{"compound": "K2Li4BiSb", "space_group": "Pmm2", "method": "ML-r2SCAN+rVV10", "hole eff. mass [mₑ]": 0.43}
{"compound": "R-3m RbLuO2(10-14) on P63/mmc BaAgSb(11-20)", "method": "ML-r2SCAN+rVV10 with HSE06 band edges", "band offset VBM(RbLuO2) − VBM(BaAgSb) [eV]": -2.87}
{"compound": "rhodium containing dissolved aluminum at 400 kelvin", "method": "ML-DFT-r2SCAN", "Gibbs free energy of grain boundary segregation [eV]": -0.20}
{"compound": "GeMo2Os5W3", "space_group": "No. 139", "system": "tungsten vacancy (V_W) diffusion, path: the easiest", "method": "ML-r2SCAN on a learned potential's paths", "migration energy [eV]": 2.94}
{"compound": "ordered Zn0.875Hg0.125Sn3Te4", "space_group": "No. 9", "system": "antimony substitutional on tellurium (SbTe)", "method": "an ML model of the study of a defect (r2SCAN+rVV10, against HSE06's band edges)", "remark": "further charges may be stable", "defect formation energy (DFE) with EF at the center of the band gap, under defect-favoring growth conditions [eV]": 0.24}
{"compound": "Ni3Se4O10F2(010) surface", "space_group": "No. 12", "system": "from the bulk band edges", "method": "ML-DFT-HSE06", "valence band maximum below the vacuum level [eV]": 7.48}
{"compound": "AlP(110) contacted by NbAu2", "method": "ML-DFT-r2SCAN", "γ_int [J m⁻²]": 1.21}
{"compound": "LiMgMn8Al4", "space_group": "No. 166", "method": "ML-DFT-r2SCAN", "estimated band gap [eV]": 0.00}
{"compound": "Sc6Al2O", "space_group": "No. 225", "method": "ML-DFT-r2SCAN", "G [GPa]": 48.0}
{"compound": "Ho2PoS2", "space_group": "No. 71", "method": "ML-r2SCAN+rVV10", "enthalpy of formation [eV/atom]": -2.08}
{"compound": "K2LiAlP2", "space_group": "No. 64", "method": "ML-DFT-r2SCAN", "total (electronic + ionic) dielectric constant": 10.1}
{"compound": "PuS8O3", "space_group": "P-3m1", "system": "at 300 K", "method": "ML-r2SCAN+rVV10", "κL (isotopically pure) [W/m·K]": 1.84}
{"compound": "BaSr2(PO4)2", "space_group": "No. 166", "method": "ML-DFT-HSE06", "estimated band gap [eV]": 7.36}
{"compound": "Y3VO6", "space_group": "No. 148", "method": "ML-r2SCAN+U", "G [GPa]": 60}
{"compound": "Ag2LaGaTe4", "space_group": "No. 82", "system": "silver vacancy (VAg), in the growth that favours it most", "method": "ML-r2SCAN+rVV10 with HSE06 band edges", "remark": "further charges may be stable", "formation energy (EF = Eg/2) [eV]": -0.11}
{"compound": "Sr0.5Pb0.5Hf0.75Sn0.25O3/Ca0.5Pb0.5Zr0.5Sn0.5O3 interface, coherently strained to (001)-oriented GdScO3", "method": "an ML model of a dielectric-dependent hybrid + SOC", "remark": "this method failed a lab check", "band offset VBM(Sr0.5Pb0.5Hf0.75Sn0.25O3) − VBM(Ca0.5Pb0.5Zr0.5Sn0.5O3) [eV]": -0.18}
{"compound": "Bi(OH)2F(110) surface", "space_group": "No. 11", "system": "from the bulk band edges", "method": "ML-r2SCAN+rVV10", "valence band maximum below the vacuum level [eV]": 6.13}
{"compound": "Ti2Pt2In", "space_group": "P4/mbm", "method": "ML-DFT-r2SCAN", "G [GPa]": 67}
{"compound": "Zr2Co3Ga", "space_group": "No. 2", "method": "ML-DFT-r2SCAN", "G [GPa]": 58}
{"compound": "melt-quenched amorphous Al8Ga4Te82Se6", "method": "an ML model of a learned potential", "volumetric mass density [g/cc]": 5.45}
{"compound": "RbVP2Se6", "space_group": "C2", "method": "ML-r2SCAN+rVV10", "CBM effective mass [mₑ]": 5.3}
{"compound": "CsMn3O6", "space_group": "No. 12", "method": "ML-r2SCAN+U", "G [GPa]": 31.4}
{"compound": "KNbO3/CaTiO3 interface, coherently strained to (001)-oriented LSAT", "method": "an ML model of a dielectric-dependent hybrid + SOC", "remark": "this method failed a lab check", "band offset CBM(CaTiO3) − CBM(KNbO3) [eV]": 0.97}
{"compound": "W2AlN", "space_group": "No. 160", "method": "ML-DFT-r2SCAN", "Drude plasma frequency [eV]": 4.63}